To the reader: each result here is what a machine-learned model estimates the named functional would give, not a calculation or measurement. Some random noise has been added.

The estimated r2SCAN functional places the film-substrate work of separation (including relaxation, with the impurity remaining on the surface where it is more stable) for the interface between Tl(0001) and scheelite-type BaWO4(001) containing 10.3 atoms/nm² of C (remark: not checked against measurements) at 0.0 J/m².
When the Ca(001)/B-ended ZrB2(0001) (aluminium diboride structure) junction incorporating 9.6 atoms of F per square nanometre (remark: this method has passed no lab check, and failed one on pairs that react) is treated with estimated r2SCAN+rVV10, the relaxed work of separation (cost per unit area of detaching the film, with the impurity on the more favourable face) is about 4.0 J/m2.
The predicted trapping energy (energy released when the neutral cluster binds one more neutral interstitial) for the defect in Si (Fd-3m) made by adding interstitial Na to a vacancy whose nearest neighbours include one Bi, using estimated HSE06, is 1.8 eV.
In estimated HSE06, the defect-pair binding energy associated with the nearest-neighbour configuration of substitutional La on the Ge site and interstitial Pt in SiGe (F-43m) (remark: all defects neutral) is 2.53 eV.
The table lists the estimated r2SCAN+rVV10 work of separation (relaxed, with the impurity staying on whichever surface gives the lower energy) for an interface holding 14.0 F atoms per square nanometre between Bi(0001) and C49-type HfSi2(111) (remark: this method has passed no lab check, and failed one on pairs that react) as 0.6 J/m2.
For a complex of Ga on the Ge sublattice and one Cu atom in place of a host Si atom at nearest-neighbour separation in SiGe (F-43m), the neutral-pair binding energy at the estimated HSE06 level of theory is 0.02 eV.
Property: neutral-state binding energy; system: the 1NN complex of interstitial W with substitutional H in silicon; estimated HSE06 value: 2.61 eV.
The predicted binding energy for one Co atom in place of a host Si atom with substitutional Pd on the Ge site as its nearest neighbour in SiGe, ordered as zinc blende (the real alloy is random) (remark: all defects neutral), using estimated HSE06, is 0.3 eV.
Here the complex binding energy (sum of the two neutral formation energies minus that of the neutral pair) for the Bi-on-O substitution and interstitial Fe in adjacent positions in the fluorite CeO2 lattice is given by estimated HSE06 as 1.5 eV.
The estimated HSE06 functional places the pair binding energy (energy of the isolated neutral defects minus that of the neutral pair) for one Re atom in place of a host Si atom and interstitial Ag side by side in SiGe at about 1.6 eV.
The table lists the estimated r2SCAN+rVV10 interfacial work of separation (both surfaces relaxed, impurity retained by the one that binds it more strongly) for TiN(001) deposited over O at 0.08 monolayer coverage on TaN(110) (rock salt structure) (remark: this method has passed no lab check, and failed one on pairs that react) as 1.8 J/m².
The entry for Cu(111) in contact with rock salt-type LiF(110) across an interface containing C at a dose of 7.2e14 cm^-2 (remark: not checked against measurements) records the estimated r2SCAN relaxed adhesion energy (work per area to split the interface, minimized over which surface keeps the impurity) as about 0.3 J/m².
